Learned estimates of DFT results for real and hypothetical materials (not simulated directly).

Within ML-r2SCAN+rVV10, the MnP-type NiSi(011)/Au(111) interface (remark: this method failed a lab check) is found to have an interface separation energy of 2.5 J m⁻².
Ca<sub>8</sub>La<sub>6</sub>CoRhO<sub>20</sub> (C2) was studied in ML-DFT-HSE06, where its high-frequency dielectric constant ε<sub>∞</sub> equals 4.0.
In<sub>3</sub>TiF<sub>6</sub> (R-3) was studied in ML-r2SCAN+U, where its electron effective mass equals 1.5 mₑ.
Within ML-DFT-HSE06, Hf<sub>i</sub> in ordered Sr<sub>2</sub>Hf<sub>0.5</sub>Zr<sub>0.5</sub>O<sub>4</sub> (R3) (remark: further charges may be stable) is found to have a (0/1+) defect level above the top of the valence band of 5.0 eV.
Within ML-DFT-r2SCAN, Ba<sub>8</sub>N<sub>5</sub>F<sub>3</sub> (P-4m2) is found to have a shear modulus of elasticity of 20 GPa.
amorphous Ga23S42Se35 was studied in ML-r2SCAN+D3 (remark: a learned potential made the glass), where its formation energy per atom equals -0.3 eV atom⁻¹.
Ca<sub>7</sub>SnSi<sub>16</sub>O<sub>40</sub> (Cm) was studied in ML-GW (G0W0 from r2SCAN), where its estimated energy gap equals 6.0 eV.
Au<sub>2</sub>IrTe<sub>3</sub> (F-43m) was studied in ML-r2SCAN+rVV10, where its formation energy per atom equals 0.0 eV atom⁻¹.
Within ML-r2SCAN with HSE06 band edges, H<sub>i</sub> in Cu<sub>16</sub>Zn<sub>7</sub>SnGe<sub>8</sub>S<sub>32</sub> (P-4) (remark: further charges may be stable) is found to have a (0/1+) defect level above the top of the valence band of 1.0 eV.
Sb on Ge's site in Ge4Se3S (P-1) (in the growth that favours it most) was studied in ML-r2SCAN+rVV10 with HSE06 band edges (remark: further charges may be stable), where its formation energy ΔE<sub>f</sub> with the Fermi level at the center of the bandgap equals 0.7 eV.
Within ML-DFT-r2SCAN, tin in silver at 750 K is found to have a Gibbs energy of GB segregation of -0.1 eV.
Sc<sub>2</sub>Fe<sub>4</sub>BCO<sub>10</sub> (Cc) was studied in ML-r2SCAN+U, where its shear modulus of elasticity equals 55 GPa.
the Nb<sub>3</sub>Si<sub>2</sub>(100) [P4/mbm]/BiGaO<sub>3</sub>(010) [Pcca] interface was studied in ML-r2SCAN+rVV10 (remark: this method failed a lab check), where its work of separation per unit area equals 2.1 J m⁻².
Within ML-DFT-r2SCAN, SrCaZr4N6 (P-6m2) is found to have a plasma energy ħω_p of 3.4 eV.
Within ML-r2SCAN+rVV10 with HSE06 band edges, HfGeTe<sub>4</sub>(010) [Cmc2<sub>1</sub>] deposited on Al<sub>2</sub>O<sub>3</sub>(0001) [R-3c], fit 2 is found to have a VBM of the film relative to the substrate of 2.5 eV.
Within ML-r2SCAN+rVV10, the LaCuOSe(102) [P4/nmm]/NaLuSe<sub>2</sub>(110) [I-42d] interface (remark: this method failed a lab check) is found to have a work of separation per unit area of 0.9 J m⁻².
Within ML-DFT-r2SCAN, IrSc on top of HfO<sub>2</sub> (remark: a learned potential made the glass; this method failed a lab check) is found to have an effective work function of the metal on the dielectric of 3.6 eV.
Neutral V<sub>Zn</sub> in La<sub>9</sub>Mg<sub>3</sub>Mn<sub>2</sub>Zn<sub>4</sub>Fe<sub>6</sub> (Amm2) (Zn-rich) was studied in ML-DFT-r2SCAN, where its formation enthalpy equals 1.0 eV.
The (010) surface plane of Cu<sub>2</sub>BeSiTe<sub>3</sub>S (Cm) was studied in ML-r2SCAN+rVV10, where its surface energy per unit area equals 0.6 J m⁻².
Nb26Al6In2Fe3Ir (Pm) was studied in ML-DFT-r2SCAN, where its incompressibility equals 166 GPa.
SmBe<sub>2</sub>Ga<sub>21</sub>Co<sub>44</sub>Ru<sub>7</sub> (Pm) was studied in ML-DFT-r2SCAN, where its shear modulus of elasticity equals 85 GPa.
Within ML-r2SCAN+rVV10 with HSE06 band edges, BaSnO<sub>3</sub>(100) [Pm-3m] deposited on KCl(100) [Fm-3m], fit 2 is found to have a VBM of the film relative to the substrate of 0.8 eV.
Within ML-DFT-PBEsol, Hf2TiAg2AuSn3 (Cmcm) is found to have an estimated energy gap of 0.0 eV.
Na4Mn(Mg2)3 (R3c) was studied in ML-DFT-HSE06, where its estimated energy gap equals 0.0 eV.
Within ML-r2SCAN with HSE06's shift, amorphous Ta72Hf19Zr9 oxide (remark: a learned potential made the glass; this method failed a lab check) is found to have an estimated Tauc band gap of 4.7 eV.
LuZnHfN3 (R3m) was studied in ML-DD-r2SCANH with spin-orbit coupling, where its estimated energy gap equals 2.8 eV.
Zn<sub>9</sub>Mo<sub>7</sub>O<sub>24</sub> (R-3) was studied in ML-DFT-r2SCAN, where its shear modulus of elasticity equals 63 GPa.
The (001) surface of U2Cr2B3 (C2/m) was studied in ML-DFT-r2SCAN, where its electron work function equals 3.2 eV.
Within ML-DFT-r2SCAN, NbCdAg<sub>3</sub>Mo<sub>3</sub>O<sub>14</sub> (P-1) is found to have an electron effective mass of 4 mₑ.
amorphous Al46La23Y17Hf14 oxide was studied in ML-DFT-r2SCAN (remark: a learned potential made the glass), where its total dielectric constant (electronic + ionic) equals 16.
Within ML-r2SCAN+U, the (110) surface plane of Ca<sub>3</sub>VO<sub>6</sub> (Cmc2<sub>1</sub>) (from the bulk band edges) is found to have an ionization potential (IP) of 5.3 eV.
Within ML-DFT-r2SCAN, the (001) surface plane of Hf<sub>2</sub>Pd<sub>9</sub>Cu (P4/mmm) is found to have an electron work function of 4.6 eV.